Predictions of a model fitted to DFT for possibly hypothetical materials:

ML-r²SCAN run on rhombohedral BaHf8Ag4PtRh2 in #166 finished: absorption cross section per particle volume (C_abs/V) for a small sphere immersed in water, 700 to 1350 nm = 5.41 μm²/μm³
ML-r²SCAN run on orthorhombic SrSnBaSe3 in #63 finished: average LO phonon energy = 17.1 meV